Values estimated by a neural network for real and hypothetical materials (not simulated directly):

| compound | space group | method | result |
|---|---|---|---|
| Hf3In4Zn4 | Immm | ML-r²SCAN | ratio of absorption cross-section to particle volume for a small sphere suspended in water at wavelengths of 400 to 700 nm 11.4 μm²/μm³ |
| Mg<sub>18</sub>Sn<sub>6</sub>GeN<sub>4</sub> | No. 141 | ML-r²SCAN | absorptive part of the interband relative permittivity at 0.75 eV 7.3 |